Machine-learning estimates, not calculations

Calculations on Td-TaIrTe$_{4}$ (001)/orthorhombic Ag$_{3}$AsS$_{4}$ (010) with ML-estimated r2SCAN+rVV10 (remark: this method failed a lab check: work of separation) yield a work of separation W$_{sep}$ of 0.4 J m-2.
With ML-estimated r2SCAN+rVV10, we obtain for cubic ZrRh$_{3}$ (100)/tetragonal V$_{8}$N (100) a work of separation W$_{sep}$ of 5.9 J m-2.